# Predictions of a model fitted to DFT for real and hypothetical materials (not simulated directly)

At the ML-r2SCAN+rVV10 level, two-layer MnP2Te4 (remark: this method failed a lab check) shows a work of separation of 0.308 J m⁻². At the ML-r2SCAN+rVV10 with HSE06 band edges level, Mg on Zn's site in CsTbZnSe3 in Cmcm (remark: further charges may be stable; 4f levels left out) shows a transition level ε(−1/0) measured from the VBM of 2.98 eV. According to ML-r2SCAN+rVV10 with HSE06 band edges, P63/mmc Sr(0001) on Aea2 Si2CN4(100) (remark: this method failed a lab check) has a φBn of 2.20 eV. According to ML-r2SCAN+rVV10 with HSE06 band edges, the Sc (0001)–lithium niobate-structured LiTaO3 (11−20) interface has a φBn of 0.73 eV. According to ML-DFT (r2SCAN), the (010) face of RbTa2O5 in Pnma has an electron work function of 1.86 eV. According to ML-DD-RSH-CAM, Zn on Cu's site in Cu2Te in P43212 (remark: further charges may be stable) has a transition level ε(0/+1) measured from the VBM of 1.15 eV. At the ML-DFT (r2SCAN) level, a crystalline TiN/a-HfO2 gate stack (remark: a learned potential made the glass) shows an unrelaxed work of adhesion of 1.80 J m⁻². According to an ML model of a dielectric-dependent hybrid with spin–orbit coupling, a β-(Al0.125Ga0.875)2O3/β-Ga2O3 heterostructure on β-In0.25Ga1.75O3(010) (remark: this method failed a lab check) has a conduction band discontinuity ΔEc (positive if higher in the second layer) of -0.22 eV. At the ML-r2SCAN on a learned potential's paths level, v_Sr migration in Ba2SrBeO4 in C2/c (ion charge: 2, path: the easiest) shows a diffusion barrier of 1.93 eV. According to ML-DFT (r2SCAN), crystalline Ti3ScC4 on amorphous Al2O3 with 7 O/nm² between them (remark: a learned potential made the glass; this method failed a lab check) has an EWF of 4.37 eV. At the ML-DFT (r2SCAN) level, the (001) face of orthorhombic perovskite yttrium scandate (from the bulk band edges) shows an E_vac − E_VBM of 5.99 eV. According to ML-r2SCAN+rVV10 with HSE06 band edges, ML Sb2Te3/NiAl (110) (remark: this method failed a lab check) has a φBn of -0.26 eV.